Machine-learning estimates, not calculations

HfO2 (Pca21), Ti-on-Hf substitution with a single S atom replacing O as its nearest neighbour by ML-HSE06 (remark: shallow levels aren't counted) → energy of the 0/-1 transition below the conduction band bottom 2.19 eV
monoclinic ZrO2, Cl at an interstitial site adjacent to substitutional Sr on the Zr site by ML-predicted HSE06 (remark: shallow levels aren't counted) → (-1/-2) level measured from the valence band maximum 2.78 eV
wurtzite GaN, interstitial N next to Ta substituting for Ga by ML-predicted HSE06 (remark: shallow levels aren't counted) → E(0/-1) − E_VBM 3.15 eV
rutile SnO2 (P42/mnm), Ca on Sn's site next to S on O's site by ML-predicted HSE06 (remark: shallow levels aren't counted) → thermodynamic charge transition level (+5/+4) from the valence band 0.36 eV
wurtzite AlN (P63mc), complex of Mg substituting for Al and Mo on the Al site by estimated HSE06 → reaction energy gain for Mg_Al(-1) + Mo_Al(+3) → Mg_Al–Mo_Al(+2) 1.47 eV
Ge (Fd-3m), Ge-site P with an adjacent Ge vacancy in charge state +1, diamond-cubic by ML-r2SCAN → hopping barrier for long-range diffusion 1.35 eV
Hf0.5Zr0.5O2 in hafnia's polar orthorhombic form, with Hf and Zr in alternate (001) planes, Al on Zr's site next to P on Hf's site by surrogate HSE06 → binding energy (positive if they attract) (Fermi level at the host's own trapped hole's level) 0.61 eV
SiO2, diffusing S interstitials with charge +2, α-quartz by ML-r2SCAN → long-range migration barrier 0.91 eV
anatase TiO2, Cu_Ti-Li_i pair by ML-HSE06 → pair binding energy for a Fermi level at mid-gap 0.65 eV
4H-SiC, Cl on C's site next to interstitial Li by ML-HSE06 → binding energy for E_F pinned at mid-gap -0.01 eV
GaAs (F-43m), diffusing Re interstitials in charge state +1, zinc-blende by ML-predicted r2SCAN → long-range migration barrier 1.15 eV